If I recall correctly, SrB₁₂ has an ML-estimated hardness of 49.5 GPa. If I recall correctly, Y₆Ta₂NbFeO₁₈ has an ML-estimated hardness of 7.7 GPa.